ML-DFT-r2SCAN predicts that Ag2CoHf3 (Cmcm) has a ΔHf of -0.08 eV/atom.
ML-DFT-r2SCAN gives a (110) slab of EuGe6 (Pm-3m) a specific surface energy of 0.54 J m-2.